Estimated by a model fitted to DFT

| Crystal | Functional | Remark | Work of separation W$_{sep}$ [J/m^2] |
|---|---|---|---|
| scheelite-type CaMoO$_{4}$(001) with a Na(110) overlayer | ML-estimated r²SCAN+rVV10 | this method failed a lab check: a work of adhesion's change between two substrates | 0.6 |
| TaSe$_{3}$(001) (P2$_{1}$/m) grown on NbN(10$\bar{1}$2) (P$\bar{6}$m2) | ML-estimated r²SCAN+rVV10 | - | 2.5 |
| fluorite-type CeO$_{2}$(111) with a CoAl(110) overlayer | ML-estimated r²SCAN+rVV10 | this method failed a lab check: a work of adhesion's change between two substrates | 1.9 |
| ScGe(111) (Cmcm) grown on YNiBi(110) (F$\bar{4}$3m) | ML-estimated r²SCAN+rVV10 | this method failed a lab check: work of separation | 1.9 |
| VNi$_{3}$(101) (I4/mmm) grown on MgGeO$_{3}$(110) (C2/c) | ML-estimated r²SCAN+rVV10 | this method failed a lab check: work of separation | 1.6 |
| Fm-3m HoTe(100) on P63/mmc Li3P(10-10) | ML-estimated r²SCAN+rVV10 | this method failed a lab check: work of separation | 0.7 |
| FePt(001) (P4/mmm) grown on AuSn(10$\bar{1}$0) (P6$_{3}$/mmc) | ML-estimated r²SCAN+rVV10 | - | 2.8 |
| Pt$_{3}$Ge(112) (I4/mcm) grown on Sr$_{2}$Nb$_{2}$O$_{7}$(010) (Cmc2$_{1}$) | ML-estimated r²SCAN+rVV10 | this method failed a lab check: work of separation | 0.9 |
| ZnGa$_{2}$O$_{4}$(100) (Fd$\bar{3}$m) grown on Ba$_{2}$MgWO$_{6}$(100) (Fm$\bar{3}$m) | ML-estimated r²SCAN+rVV10 | - | 1.8 |
| SrZn$_{2}$As$_{2}$(10$\bar{1}$1) (P$\bar{3}$m1) grown on GaN(10$\bar{1}$0) (P6$_{3}$mc) | ML-estimated r²SCAN+rVV10 | - | 1.1 |
| YPt$_{2}$(111) (Fd$\bar{3}$m) grown on Pt$_{3}$Ge(101) (I4/mcm) | ML-estimated r²SCAN+rVV10 | - | 4.2 |
| AgBr(110) (Fm$\bar{3}$m) grown on AlAs(110) (F$\bar{4}$3m) | ML-estimated r²SCAN+rVV10 | - | 1.1 |
| MoC(10$\bar{1}$0) (P$\bar{6}$m2) grown on SrBi$_{2}$Ta$_{2}$O$_{9}$(100) (Cmc2$_{1}$) | ML-estimated r²SCAN+rVV10 | this method failed a lab check: work of separation | 2.3 |
| ThTe(100) (Pm$\bar{3}$m) grown on Ru$_{5}$Si$_{3}$(100) (Pbam) | ML-estimated r²SCAN+rVV10 | - | 5.1 |
| Fd-3m NdMg2(111) on Pm-3m TiRu(100) | ML-estimated r²SCAN+rVV10 | - | 3.7 |
| Pa(101) (I4/mmm) grown on HfO$_{2}$(10$\bar{1}$) (P2$_{1}$/c) | ML-estimated r²SCAN+rVV10 | this method failed a lab check: work of separation | 2.5 |